Predictions of a model fitted to DFT for possibly hypothetical materials.

Crystal  Space group  Case  Method  Remark  Result
triclinic Sr$_2$Zn$_4$Ni$_8$RhW$_2$  P1, No. 1  (010) surface  ML-DFT-r2SCAN  -  work function Φ 3.2 eV
monoclinic Ga$_4$Ge$_2$OF$_{12}$  Pc, No. 7  -  ML-r2SCAN+U  without LO-TO splitting  highest phonon wavenumber at q = 0 (without LO–TO splitting) 704 cm-1
CdV on an Al$_2$O$_3$ substrate, with 4.5 interfacial O atoms per nm²  -  -  ML-DFT-r2SCAN  a learned potential made the glass; this method failed a lab check  eWF 4.4 eV
junction between Al$_{0.4375}$Ga$_{0.5625}$P$_{0.3125}$Sb$_{0.6875}$ and MgSe$_{0.6875}$S$_{0.3125}$, coherently strained to (001)-oriented InP  -  -  ML-HSE06+SOC  this method failed a lab check  E$_c$(second layer) - E$_c$(first layer) 0.0 eV
triclinic Ca$_2$Zn$_3$Si$_3$Ge$_2$P$_{10}$  P1, No. 1  point defect Si$_{Zn}$  ML-DFT-HSE06  further charges may be stable  (+1/0) thermodynamic transition level above the valence band edge 1.3 eV
orthorhombic GdYGe  Pmmn, No. 59  -  ML-DFT-r2SCAN  -  enthalpy of formation -0.7 eV per atom
Mo(110) on top of VB(111)  -  -  ML-r2SCAN+rVV10  this method failed a lab check  interface separation energy 5.4 J/m2
amorphous SiO2/HfO2 with an oxide layer of 50% Ba and 50% Pa  -  -  ML-DFT-r2SCAN  a learned potential made the glass; this method failed a lab check; the HfO2 is largely crystalline  V$_{th}$ shift -0.69 V
rhenium in platinum at 750 K  -  -  ML-DFT-r2SCAN  -  Gibbs energy of GB segregation 0.0 eV
junction between β-AlGaO$_3$ and β-AlGa$_{0.75}$In$_{0.25}$O$_3$, coherently strained to ($\bar{2}$01)-oriented β-Al$_{0.5}$In$_{0.5}$GaO$_3$  -  -  an ML model of a dielectric-dependent hybrid+SOC  this method failed a lab check  E$_c$(second layer) - E$_c$(first layer) -0.1 eV
tetragonal Rb$_2$TlGaO$_4$  I$\bar{4}$, No. 82  -  ML-DFT-r2SCAN  -  m$_h$* 4 m₀
trigonal nickel antimonate (NiSb$_2$O$_6$)  P$\bar{3}$1m, No. 162  point defect V$_{O}^{×}$, under oxygen-rich conditions  ML-DFT-HSE06  -  energy of formation 3.8 eV